Within ML-r²SCAN+rVV10 with HSE06 band edges, Ti(0001) on Li3PO4(010) (lithiophosphate structure) is found to have an electron injection barrier of 2.95 eV. Within ML-r²SCAN with HSE06 band edges, an As-on-P antisite defect in monoclinic Zr3Be4SiAsP7 [Cc] (at the defect's most favorable μ limit) (remark: further charges may be stable) is found to have a formation energy with the Fermi level at midgap of -0.02 eV. Within ML-HSE06, tetragonal VGaO4 (vanadium gallium oxide) [I-4] is found to have a high-frequency dielectric constant of 2.56. a TlSe(211) [I4/mcm]/Bi2OS2(001) [P4/nmm] junction was studied in ML-r²SCAN+rVV10 with HSE06 band edges, where its valence-band offset (film minus the substrate) equals 0.75 eV. Within ML-r²SCAN+rVV10 with HSE06 band edges, a Sm2O2S(01-11) [P-3m1]/BaZrO3(100) [Pm-3m] junction (remark: 4f levels left out) is found to have a valence-band offset (film minus the substrate) of 1.09 eV. Within ML-r2SCAN, the (101) surface plane of tetragonal Ba3SiO5 [P4/ncc] is found to have a surface energy γ of 0.79 J/m^2. Within ML-r2SCAN, hexagonal V4SiC2As [P-6m2] is found to have a shear modulus of 121 GPa. Within ML-HSE06, amorphous Si75Y21Al4 oxide (remark: a learned potential made the glass) is found to have an estimated E_g including tail states of 5.92 eV.